Estimated by a model fitted to DFT

{"compound": "HfZrO4", "space_group": "Pc", "system": "Ti-on-Zr substitution adjacent to substitutional Mg on the Hf site, an ordered alloy", "method": "estimated HSE06", "binding energy, neutral complex from neutral partners [eV]": 0.4}
{"compound": "wurtzite AlN", "system": "1NN complex of Ti at a site normally held by Al with one P atom in place of a host N atom", "method": "estimated HSE06", "binding energy (positive if they attract) (P_N(0) + Ti_Al(0) → P_N–Ti_Al(0)) [eV]": 0.39}
{"compound": "4H-SiC", "system": "nearest-neighbour pair of Li at an interstitial site and the F_C substitutional defect", "method": "ML-HSE06", "fixed-charge binding energy for F_C(+3) + Li_i(+1) → F_C–Li_i(+4) [eV]": -1.04}
{"compound": "wurtzite GaN", "space_group": "P63mc", "system": "C on Ga's site next to Ca on Ga's site", "method": "ML-estimated HSE06", "remark": "shallow levels aren't counted", "transition level above valence band (+1/0) [eV]": 0.83}
{"compound": "monoclinic HfO2", "system": "La substituting for Hf directly beside Mn at a site normally held by Hf", "method": "ML-predicted HSE06", "remark": "shallow levels aren't counted", "ε(+1/0) − E_V [eV]": 0.79}
{"compound": "C", "space_group": "Fd-3m", "system": "nearest-neighbour pair of the Si_C substitutional defect and one Sn atom in place of a host C atom", "method": "surrogate HSE06", "binding energy of the pair in charge state 0 [eV]": -3.18}
{"compound": "zinc-blende InP", "system": "complex of C on the P sublattice and Ni occupying one In site at nearest-neighbour separation", "method": "estimated HSE06", "binding energy for E_F pinned at the valence band's top [eV]": 0.56}
{"compound": "CdTe", "space_group": "F-43m", "system": "Br hopping via vacancies, zinc-blende, on Te's site, paired with a vacancy of Te, charge +1", "method": "ML-predicted r2SCAN", "energy barrier for diffusion (excluding formation) [eV]": 1.56}
{"compound": "2H-WS2", "system": "complex of B on the W site and Mo on the W site", "method": "surrogate HSE06", "Fermi-level-dependent binding energy at the valence band's top [eV]": 0.01}
{"compound": "β-Ga2O3", "space_group": "C2/m", "system": "substitutional Sc on the Ga site immediately neighbouring substitutional Mn on the Ga site", "method": "ML-estimated HSE06", "neutral-state association energy [eV]": 0.09}
{"compound": "silicon", "system": "+2 state of Ti_i", "method": "estimated r2SCAN", "kinetic barrier to long-range diffusion [eV]": 1.5}
{"compound": "α-Al2O3", "system": "Sn at a site normally held by Al adjacent to the Sb-on-Al substitution", "method": "ML-predicted HSE06", "remark": "shallow levels aren't counted", "distance of the +3/+1 level below the conduction band [eV]": 4.12}
{"compound": "beta-Si3N4", "space_group": "P63/m", "system": "O on N's site next to interstitial Mn", "method": "ML-estimated HSE06", "remark": "shallow levels aren't counted", "ε(-1/-2) above the valence band maximum [eV]": 4.71}
{"compound": "rutile GeO2", "system": "vacancy-mediated Br_O (V_O partner) in charge state +1", "method": "estimated r2SCAN", "activation energy for migration [eV]": 3.53}
{"compound": "monoclinic ZrO2", "system": "nearest-neighbor pair of Mg at a Zr site and Cu substituting for Zr", "method": "estimated HSE06", "binding energy (positive if they attract) (Fermi level at the host's own trapped hole's level) [eV]": 0.48}
{"compound": "h-BN", "system": "F on N's site next to interstitial B", "method": "estimated HSE06", "remark": "shallow levels aren't counted", "E_C − ε(0/-1) [eV]": 1.73}
{"compound": "zinc-blende GaAs", "system": "nearest-neighbor pair of a rhenium atom occupying a gallium site and boron replacing a gallium atom", "method": "ML-HSE06", "binding energy (positive if they attract) (B_Ga(0) + Re_Ga(+2) → B_Ga–Re_Ga(+2)) [eV]": -0.03}
{"compound": "rock-salt MgO", "system": "S on O's site next to Zr on Mg's site", "method": "ML-HSE06", "remark": "shallow levels aren't counted", "+2/+1 transition level relative to the CBM (downward) [eV]": 1.93}
{"compound": "C-type Y2O3", "system": "Ca on Y's site next to interstitial Ni", "method": "estimated HSE06", "remark": "shallow levels aren't counted", "ε(+2/+1) referenced to the valence band edge [eV]": 0.81}
{"compound": "C-type Sc2O3", "system": "complex of antimony in place of one scandium atom and a nitrogen interstitial", "method": "surrogate HSE06", "binding energy in the neutral charge state [eV]": 1.75}
{"compound": "InGaZnO4", "space_group": "P2/m", "system": "complex of W at a site normally held by Zn and the Ti-on-Ga substitution at nearest-neighbour separation, an ordered alloy", "method": "ML-predicted HSE06", "remark": "shallow levels aren't counted", "thermodynamic charge transition level (+5/+4) from the valence band [eV]": 1.35}
{"compound": "alpha-quartz SiO2", "space_group": "P3221", "system": "nearest-neighbour configuration of an extra Na atom between lattice sites and the Li interstitial", "method": "ML-predicted HSE06", "complex binding energy with E_F at the valence band's top [eV]": -1.1}
{"compound": "rutile TiO2", "system": "nearest-neighbour pair of one C atom in place of a host O atom and one B atom in place of a host Ti atom", "method": "estimated HSE06", "pair binding energy (B_Ti(-1) + C_O(+6) → B_Ti–C_O(+5)) [eV]": 2.08}
{"compound": "rhombohedral YOF", "system": "Sb interstitial, q = -1", "method": "ML-predicted r2SCAN", "migration barrier [eV]": 1.15}